Machine-learning estimates, not calculations

According to ML-predicted r2SCAN+rVV10, the Ni₃Si(110)/Nb₂Se(100) interface has an interfacial work of separation of 3.2 J/m².
According to ML-predicted r2SCAN+rVV10, the ZnGeN₂(100)/ZrSe₂(0001) interface has an interfacial work of separation of 0.5 J/m².
At the ML-predicted r2SCAN+rVV10 level, Cmcm TiSi2(010) on Pmmn RuB2(001) shows an interfacial work of separation of 3.9 J/m².
At the ML-predicted r2SCAN+rVV10 level, the LaRh₂(111)/Ti₃SiC₂(0001) interface shows an interfacial work of separation of 3.9 J/m².
At the ML-predicted r2SCAN+rVV10 level, the Ti₃Ge(110)/In(101) interface shows an interfacial work of separation of 2.1 J/m².
At the ML-predicted r2SCAN+rVV10 level, the Rb₂Te(111)/CaCrO₄(110) interface shows an interfacial work of separation of 0.5 J/m².
According to ML-predicted r2SCAN+rVV10, the NiF₂(100)/RuSi(100) interface has an interfacial work of separation of 1 J/m².
According to ML-predicted r2SCAN+rVV10, the Y₃Ge₅(010)/BaPdS₂(010) interface (remark: this method failed a lab check: work of separation) has an interfacial work of separation of 1.3 J/m².
According to ML-predicted r2SCAN+rVV10, the LaPt₂(110)/Ti(0001) interface has an interfacial work of separation of 4 J/m².
At the ML-predicted r2SCAN+rVV10 level, I4/mmm In(101) on Pm-3m FeNi3(111) shows an interfacial work of separation of 2.5 J/m².
At the ML-predicted r2SCAN+rVV10 level, Pnma PbBr2(001) on R-3m LiRhO2(0001) shows an interfacial work of separation of 0.4 J/m².
At the ML-predicted r2SCAN+rVV10 level, the ScSi(010)/Si(111) interface (remark: this method failed a lab check: work of separation) shows an interfacial work of separation of 2.3 J/m².
According to ML-predicted r2SCAN+rVV10, I4/mcm Cr5B3(101) on Pm-3m Ba3SnO(100) has an interfacial work of separation of 2.3 J/m².
At the ML-predicted r2SCAN+rVV10 level, the RuAl(110)/Rb₂O(100) interface (remark: this method failed a lab check: work of separation) shows an interfacial work of separation of 0.5 J/m².
According to ML-predicted r2SCAN+rVV10, the Nb₃Sn(110)/Ba₂TiO₄(101̄) interface (remark: this method failed a lab check: work of separation) has an interfacial work of separation of 1.9 J/m².
At the ML-predicted r2SCAN+rVV10 level, the CuTe(001)/HfN(100) interface shows an interfacial work of separation of 1.5 J/m².
According to ML-predicted r2SCAN+rVV10, the MgAu(111)/Os(0001) interface has an interfacial work of separation of 3 J/m².
At the ML-predicted r2SCAN+rVV10 level, the BiAlO₃(112̄0)/NiSi₃P₄(102) interface shows an interfacial work of separation of 2 J/m².
At the ML-predicted r2SCAN+rVV10 level, the TiRe(110)/Ti₃InN(100) interface shows an interfacial work of separation of 4.2 J/m².
According to ML-predicted r2SCAN+rVV10, the RbH(100)/tetragonal GeO₂(110) interface has an interfacial work of separation of 0.6 J/m².
According to ML-predicted r2SCAN+rVV10, the RuAl(111)/Mo₃Ga(100) interface has an interfacial work of separation of 5.5 J/m².
According to ML-predicted r2SCAN+rVV10, the HoRh(100)/ZnSe(110) interface (remark: this method failed a lab check: work of separation) has an interfacial work of separation of 2.1 J/m².
At the ML-predicted r2SCAN+rVV10 level, the LaScO₃(111)/ZnV₂O₆(201) interface shows an interfacial work of separation of 1.9 J/m².
According to ML-predicted r2SCAN+rVV10, the WC(112̄0)/TiAl₃(101) interface has an interfacial work of separation of 4.2 J/m².
At the ML-predicted r2SCAN+rVV10 level, the ScNbO₄(110)/Ba₂ZrS₄(001) interface shows an interfacial work of separation of 0.8 J/m².
According to ML-predicted r2SCAN+rVV10, the TiAlN₂(001) [rock salt (100)]/Co₂MnGa(111) interface has an interfacial work of separation of 3.6 J/m².
At the ML-predicted r2SCAN+rVV10 level, the Nb₃Au(100)/CuS₂(100) interface shows an interfacial work of separation of 3.9 J/m².
According to ML-predicted r2SCAN+rVV10, the TlAsS₂(001)/BaSnO₃(100) interface has an interfacial work of separation of 1 J/m².
At the ML-predicted r2SCAN+rVV10 level, the FeSi(100)/AlN(0001)A interface shows an interfacial work of separation of 2.6 J/m².
At the ML-predicted r2SCAN+rVV10 level, the Cu₂MgSiSe₄(010)/Nd₂O₃(0001) interface shows an interfacial work of separation of 0.7 J/m².
According to ML-predicted r2SCAN+rVV10, I4/mmm Pa(110) on Fm-3m Rh2P(110) has an interfacial work of separation of 4.4 J/m².
According to ML-predicted r2SCAN+rVV10, Pm-3m Cu3Au(110) on Fm-3m BaF2(110) (remark: this method failed a lab check: work of separation) has an interfacial work of separation of 0.6 J/m².